The numbers that follow are not calculations or measurements: all are machine-learned estimates of what the specified method would give. Some random noise has been added.

Modelling an interstitial Mo atom at the interface of V3Sn (relaxed from COD 1540204) on Si(111) (remark: an idealized interface) with ML-predicted r2SCAN, one finds that the energy of segregation (dopant at the optimal interface site minus dopant in the semiconductor) is -2.3 eV.
Evaluating the neutral-state binding energy for ZnTe (F-43m) with Y on the Zn sublattice sitting right next to an interstitial F atom with ML-predicted HSE06 gives about 3.6 eV.
The predicted complex binding energy (sum of the two neutral formation energies minus that of the neutral pair) for an extra W atom on the monolayer next to an adsorbed vanadium atom in monolayer MoS2, using ML-predicted HSE06, is 0.3 eV.
The ML-predicted r2SCAN value of the relaxed separation work for Au(111) on TaSi2(10-11) (C40 structure) with Cr at an areal density of 13.5 nm^-2 where the two meet (remark: not checked against measurements) is 2.5 J/m².
Going by ML-predicted r2SCAN, the interfacial segregation energy for the Ta_i defect at the boundary between Si(110) and a film of YIn3 (relaxed from COD 1539399) (remark: an idealized interface) should be -1.7 eV.
Within the ML-predicted r2SCAN approximation, the interfacial segregation energy (energy at the preferred interface site, taking the semiconductor interior as zero) for a single B interstitial at the interface between Ti3Au and Si(001) (remark: an idealized interface) takes the value -3.42 eV.
For substitutional Fe on the Ge site adjacent to H at an interstitial site in Ge, the ML-predicted HSE06 defect binding energy (pair and separate parts all uncharged, positive means bound) is about 2.0 eV.
System: silicon containing an extra Ru atom between lattice sites and Nb at an interstitial site as nearest neighbours; functional: ML-predicted HSE06; pair binding energy (neutral charge states, negative if unbound): 1.4 eV.
The predicted interface segregation energy for one Sb atom in place of a host Si atom placed at the Rh2Sb (relaxed from COD 7222905)-on-Si(001) interface (remark: an idealized interface), using ML-predicted r2SCAN, is -1.3 eV.
Method: ML-predicted HSE06; property: pair binding energy (energy of the isolated neutral defects minus that of the neutral pair); structure: one H atom in place of a host C atom and one Bi atom in place of a host Si atom in adjacent positions in the 4H-SiC lattice; value: 4.4 eV.
System: an extra C atom between lattice sites trapped by a vacancy with three Be on neighbouring lattice sites in germanium; functional: ML-predicted HSE06; interstitial trapping energy (energy before capture minus energy after, neutral charge states throughout): 4.4 eV.
Evaluating the interfacial dopant segregation energy for interstitial Cu at the boundary between Si3Ge(001) and a film of amorphous Y2Zr2O7 (remark: an idealized interface; a learned potential made the glass) with ML-predicted r2SCAN gives about -0.26 eV.
Result for substitutional Ga at the interface of Si(110) with an overlayer of CaGe (remark: an idealized interface), ML-predicted r2SCAN level, bulk-to-interface transfer energy (dopant energy at the best interface site minus that in the semiconductor): -0.7 eV.
In the case of Cd(0001) on FeSi-type CoSi(110) with P at a coverage of 0.55 ML where the two meet (remark: this method has passed no lab check, and failed one on pairs that react), the relaxed work of adhesion from ML-predicted r2SCAN+rVV10 is 0.8 J/m2.
